According to ML-r²SCAN, Fe3Zn on an a-Al2O3 substrate (remark: a learned potential made the glass; this method failed a lab check) has an effective work function (EWF) of 4.1 eV.

According to ML-HSE, K2CaCeO4 [R3, no. 146] has an estimated energy band gap of 4.3 eV.

At the ML-r2SCAN+rVV10 level, amorphous Al0.58Si0.42O1.08N0.42 (remark: a learned potential made the glass) shows a modulus of elasticity in tension of 156 GPa.

At the ML-GGA-PBEsol level, Y3N2S [P-3m1] shows an estimated energy band gap of 0.0 eV.

At the ML-r2SCAN+D4 level, RbSr2Th2NbP4O19 [P-1, no. 2] shows a low-frequency dielectric constant of 11.

At the ML-r2SCAN with HSE06's shift level, amorphous N51Zr33Al16 oxide (remark: a learned potential made the glass; this method failed a lab check) shows an estimated Tauc gap of 4.4 eV.

At the ML-r²SCAN level, the (Ni_W + W_Ni) defect complex in WNi3 [Pm-3m, no. 221] (charge: 0) shows a total energy change on exchanging the positions of two nearby atoms of 0.6 eV.

At the ML-r2SCAN+rVV10 with HSE06 band edges level, Au(111) on CaF2(111) (fluorite structure) shows an n-SBH of 4.8 eV.

According to ML-r²SCAN, BiMgVO5 [P2_1/c, no. 14] has a K0 of 75 GPa.

At the ML-RPBE level, the (110) surface of FeCo2 [P4/mmm] shows a nitrogen adsorption energy calculated with the RPBE functional of -0.4 eV.

At the ML-r²SCAN level, the (100) surface of Tb4As3Se [I4/mmm] shows an E_ads(F) from r2SCAN of -1.6 eV.

At the ML-r2SCAN+rVV10 level, Cs3CrSe2S2 [Fmm2, no. 42] shows a rigidity modulus of 6 GPa.

At the ML-r²SCAN level, Sb2O5 [Cmcm, no. 63] shows a conduction-band effective mass of 0.28 m_e.

At the ML-r²SCAN level, Hf3CdSiAg2S10 [R3, no. 146] shows an ε∞ (r2SCAN) of 7.4.

At the ML-r2SCAN+rVV10 with HSE06 band edges level, trigonal SiO2 (10-10)/GeS (001) shows a valence band offset Ev(film) − Ev(substrate) of -3.8 eV.

According to ML-HSE06 + spin-orbit coupling, the In0.5625Ga0.4375As0.0625Sb0.9375–In0.1875Al0.8125As0.25Sb0.75 heterointerface on In0.125Al0.875Sb(001) (remark: this method failed a lab check) has a valence band offset Ev(first layer) − Ev(second layer) of 0.5 eV.

At the ML-r²SCAN level, the (001) face of PtCu8 [I4/mmm, no. 139] shows a work function Φ of 4.6 eV.

According to ML-r2SCAN+rVV10 with HSE06 band edges, Cd-site Co in ordered Hg0.125Cd0.875Te [F-43m, no. 216] (in the growth that favours it most) (remark: further charges may be stable) has a defect formation energy with EF halfway between the VBM and CBM of 0.5 eV.

According to ML-r²SCAN, the (121) surface of LiMn3Se3S3 [P2221] has a work function Φ of 5.6 eV.

At the ML-r2SCAN, quasi-harmonic to first order level, LiNbSb2Rh3Se7 [P-1] shows a r²SCAN orientation-averaged coefficient of linear thermal expansion at 300 K of 11 ppm/K.

According to ML-r²SCAN, amorphous Si89La11 oxynitride with 19% N (remark: a learned potential made the glass) has a per-atom formation energy of -2.6 eV/atom.

According to ML-r2SCAN+rVV10 with HSE06 band edges, P-62m TaN(10-11) on Pmc21 InGaN2(110) [wurtzite (10-10)] (remark: this method failed a lab check) has an n-SBH of -0.3 eV.

According to ML-r2SCAN+rVV10, Mg3Rh3As [R-3m, no. 166] has a rigidity modulus of 57 GPa.

According to ML-r²SCAN, Cr32Co3Ge8C9 [Amm2, no. 38] has a Drude plasma frequency of 1.4 eV.

According to ML-r²SCAN, K3B3C20 [Pm-3n, no. 223] has a K0 of 179 GPa.

According to ML-r2SCAN+rVV10, AuSn4 (010) on SrO (100) (remark: this method failed a lab check) has an ideal work of separation (W_sep) of 0.7 J/m2.

At the ML-r²SCAN level, the (010) surface of TiY5N3 [C2/m] shows a work function Φ of 2.9 eV.

At the ML-r²SCAN level, the (112) face of TiPdAuAl [I4mm, no. 107] shows an E_surf of 1.4 J/m2.

According to ML-r2SCAN with HSE06 band edges, Cu-site Zn in Cu3PSe4 [I-42m, no. 121] (remark: further charges may be stable) has a (+1/0) defect level above the top of the valence band of 0.9 eV.

According to ML-r2SCAN+rVV10, Ir at infinite dilution in Sb [R-3m, no. 166] has an enthalpy of dissolution of the solute from its elemental form of 0.8 eV.

According to ML-r2SCAN+rVV10, RuGe2Al [P42/mnm] has a ΔHf of -0.2 eV/atom.

According to ML-r2SCAN+rVV10, TiAl (101) on BaZnF4 (010), fit 2 (remark: this method failed a lab check) has an ideal work of separation (W_sep) of 0.7 J/m2.